Machine-learning estimates, not calculations

Within ML-predicted r2SCAN, Nb in interstitial configuration, q = +3 in SiC (space group F-43m) (3C) is found to have a migration energy of 2.52 eV. Within surrogate HSE06, a single I atom replacing O and a single Cu interstitial side by side in α-Al2O3 is found to have a binding energy for I_O(+1) + Cu_i(+1) → I_O–Cu_i(+2) of 0.13 eV. A nearest-neighbor pair of Mo at a Hf site and a Mo_Hf substitution in baddeleyite-type HfO2 was studied in ML-estimated HSE06, where its charge-conserving binding energy for Mo_Hf(-1) + Mo_Hf(-1) → Mo_Hf–Mo_Hf(-2) equals 0.02 eV. Within surrogate HSE06, Sn at a Ti site paired with interstitial Ti in rutile (TiO2) (remark: shallow levels aren't counted) is found to have a thermodynamic charge transition level (+1/0) from the valence band of 3.33 eV. Substitutional Li on the Si site adjacent to As at a site normally held by O in quartz (SiO2) (space group P3221) was studied in estimated HSE06 (remark: shallow levels aren't counted), where its ε(0/-1) measured down from the conduction band edge equals 3.85 eV. A complex of zirconium on the aluminum site and a carbon interstitial in wurtzite AlN was studied in ML-estimated HSE06 (remark: shallow levels aren't counted), where its -1/-2 transition level relative to the CBM (downward) equals 0.02 eV. Within ML-predicted HSE06, a vacancy on the Zr site beside Ge replacing a Zr atom in HfZrO4 (space group Pc) (an ordered alloy) (remark: shallow levels aren't counted) is found to have a E(-4/-6) − E_VBM of 4.85 eV. W on Ge's site next to interstitial vanadium (V, which isn't a vacancy) in diamond-cubic Ge (space group Fd-3m) was studied in ML-predicted HSE06, where its pair binding energy (W_Ge (q = +1) + vanadium_i (q = +1) ⇌ (W_Ge–vanadium_i) (q = +2), energy released on pairing) equals 0.4 eV.